Machine-learning estimates, not calculations

CuAl₂(101) [I4/mcm] grown on Hf₅Te₄(110) [I4/m]
functional: ML-r2SCAN+rVV10
separation work: 1.25 J/m^2

MgAu(100) [Pm3̄m] grown on Zr₃AlN(001) [Cmcm]
functional: ML-r2SCAN+rVV10
separation work: 3.07 J/m^2

Pd₃Sn(111) [Pm3̄m] grown on Ti₃InN(111) [Pm3̄m]
functional: ML-r2SCAN+rVV10
separation work: 3.87 J/m^2

Ga₂O₃(100) [C2/m] grown on CoO(100) [Fm3̄m]
functional: ML-r2SCAN+rVV10
separation work: 2.17 J/m^2